Rough figures, taken from calculations and perturbed at random

Compound, Symmetry, Case, Functional, Remark, Result
HfZrO4 (hafnium zirconate), "Pc, monoclinic", "hydrogen–oxygen complex (H(i)–O(i)), ordered alloy", approximate HSE06, -, binding energy (positive if they attract) (H_i(+1) + O_i(0) → H_i–O_i(+1)) -0.16 eV
hexagonal lanthanum sesquioxide, -, vacancy–vacancy complex (V(La)–V(O)), approximate HSE06, -, binding energy (positive if they attract) (v_La(-3) + v_O(+2) → v_La–v_O(-1)) 1.52 eV
monoclinic HfO2, P21/c, Lu on Hf's site next to a vacancy of O, approximate HSE06, at or just beyond a band edge in HSE06, transition level above valence band (-2/-3) 5.59 eV
alpha-aluminum(III) oxide, -, carbon–hydrogen complex (C(Al)–H(i)), approximate HSE06, C_Al–H_i(-2) has rearranged away from the named sites, binding energy (positive if they attract) (C_Al(-1) + H_i(-1) → C_Al–H_i(-2)) 3.74 eV
zinc-blende GaSb, F-43m, Te on Sb's site next to Te on Sb's site, approximate HSE06, -, binding energy (positive if they attract) (Te_Sb(+1) + Te_Sb(+1) → Te_Sb–Te_Sb(+2)) -0.37 eV
4H-SiC, P63mc, Al on Si's site next to a vacancy of Si, approximate HSE06, Al_Si–v_Si can rearrange into a lower defect, transition level above valence band (-2/-3) 2.54 eV
rutile tin(IV) oxide, -, gallium–antimony complex (Ga(Sn)–Sb(Sn)), approximate HSE06, -, transition level above valence band (+2/+1) -0.63 eV
InGaZnO4 (indium gallium zinc oxide), "P2/m, monoclinic", "magnesium–zinc complex (Mg(Zn)–Zn(Ga)), ordered alloy", approximate HSE06, -, binding energy (positive if they attract) (Mg_Zn(0) + Zn_Ga(0) → Mg_Zn–Zn_Ga(0)) -0.08 eV